# Neural-network predictions for possibly hypothetical materials (not calculations)

Within ML-HSE06 on a learned potential's paths, Au migration by the interstitial mechanism in Cs2AgAu [Fm-3m] (path: the easiest) is found to have a migration energy of 0.28 eV.
Migration of the Zn vacancy in Zn8Cd4Te3Se8O [C2/c] (ion charge: 2, path: the easiest) was studied in ML-HSE06 on a learned potential's paths, where its migration energy equals 1.04 eV.
Migration of the O vacancy in FrSb(AsO4)2 [P-3] (ion charge: -2, path: the easiest) was studied in ML-HSE06 on a learned potential's paths, where its migration energy equals 1.00 eV.
Migration of the Ge vacancy in Sn3Ge20 [Pm-3n] (path: the easiest) was studied in ML-r2SCAN on a learned potential's paths, where its migration energy equals 0.52 eV.
Within ML-r2SCAN on a learned potential's paths, migration of the Cu vacancy in Cu7MgAs2 [I4/mmm] (path: the easiest) is found to have a migration energy of 0.36 eV.
Within ML-r2SCAN on a learned potential's paths, migration of the Ge vacancy in ordered TiGe0.5Si0.5 [P2_1/m] (path: the easiest) is found to have a migration energy of 0.72 eV.
Migration of the Sn vacancy in SnTe [Pnma] (ion charge: 2, path: the easiest) was studied in ML-r2SCAN+rVV10 on a learned potential's paths, where its migration energy equals 0.83 eV.
O hopping between interstitial positions in La3Re2O10 [C2/m] (ion charge: -2, path: the easiest) was studied in ML-HSE06 on a learned potential's paths, where its migration energy equals 0.71 eV.